A fitted model's guesses for known or invented materials (not calculations).

crystal; space group; case; functional; remark; result
Sr₂SnSbAs₆Rh₁₂; P-6m2, No. 187; -; ML-r2SCAN; -; predicted bandgap 0.00 eV
Na4TcSnO6; C2; -; ML-HSE06; -; predicted bandgap 3.39 eV
Y₄FeSb₂S₁₀; Pbcm, No. 57; one yttrium and one antimony atom with their lattice sites swapped, charge: 0; ML-r2SCAN; -; swap energy ΔE_swap for two nearby atoms 0.50 eV
Zr₆Ni₁₆Si₇ G-phase; -; -; ML-r2SCAN, from the Fermi surface; -; ⟨ħω_p⟩ 1.97 eV
PdCu₃(111)/Ba₃SiO₅(110) interface, lattice match 2; -; -; ML-r2SCAN+rVV10 with HSE06 band edges; this method failed a lab check; Schottky barrier to the conduction band 2.72 eV
LaN₃RhB; P6/mmm, No. 191; -; ML-r2SCAN; -; predicted bandgap 0.05 eV
a-Mg₀.₇Y₀.₃O₁.₁₅ on a 4H-SiC substrate; -; -; ML-r2SCAN with hybrid band edges; "a learned potential made the glass; this method failed a lab check"; ΔEc (Mg₀.₇Y₀.₃O₁.₁₅ relative to 4H-SiC) -0.06 eV
TiScSi; I4/mmm, No. 139; one titanium and one scandium atom with their lattice sites swapped, charge: 0; ML-r2SCAN; -; swap energy ΔE_swap for two nearby atoms 0.50 eV
(100) Zr₂Mn₃ surface; Fdd2, No. 43; -; ML-r2SCAN; -; work function φ 3.57 eV
amorphous Ti98Al2 oxynitride with 64% N; -; -; ML-r2SCAN+rVV10; a learned potential made the glass; ΔEf -2.11 eV atom⁻¹
NbPd₃/ZnO(0001) Schottky junction; -; -; ML-r2SCAN with HSE06 band edges; this method failed a lab check; Schottky barrier to the conduction band -0.54 eV
Zr₃Si(110)/SrAgP(10-12) interface; -; -; ML-r2SCAN+rVV10 with HSE06 band edges; this method failed a lab check; Schottky barrier to the conduction band 0.59 eV